# Properties predicted by machine learning for possibly hypothetical materials (not simulated directly)

At the ML-r2SCAN level, Ni5Co (Cmmm) shows a shear modulus of 107 GPa.
At the ML-r2SCAN level, largely disordered AlPd/amorphous HfO2 (remark: a learned potential made the glass; this method failed a lab check) shows an effective work function of 3.80 eV.
At the ML-r2SCAN level, Rb2VCuTeO7 (P21) shows a formation energy of -1.74 eV/atom.
According to ML-HSE06, aluminum-arsenic-tellurium glass (8 at.% Al, 43 at.% As and 49 at.% Te) (remark: a learned potential made the glass) has a predicted gap without tail states of 1.44 eV.
According to ML-r2SCAN, Ti2TaPd8 (C2/m) has a resistivity at 300 K of 51 μΩ cm.
At the ML-r2SCAN level, Zn-doped HfO2 glass (5 cation % Zn) (remark: a learned potential made the glass) shows a static dielectric constant of 19.2.
At the ML-HSE06 level, Na2MnSi2Se6 (I4/mcm) shows a predicted band gap of 2.91 eV.
At the ML-r2SCAN level, the (118) facet of ScZrRh6 (P4/mmm) shows a surface energy of 2.29 J/m2.
According to ML-r²SCAN+U+rVV10, K2Ga2MoIr2Cl18 (P3m1) has a predicted band gap of 0.96 eV.
At the ML-r²SCAN+rVV10 with HSE06 band edges level, I4/m Hf5Te4 (110)/I-43d Sc4C3 (100) (remark: this method failed a lab check) shows an electron barrier of 0.67 eV.
At the ML-r2SCAN level, CrNi (P4/mmm) shows a plasma frequency of 4.42 eV.
According to ML-r2SCAN, Mg-Al-Si-O glass (cation ratio Mg:Al:Si = 56:29:15) (remark: a learned potential made the glass) has a formation energy of -2.95 eV/atom.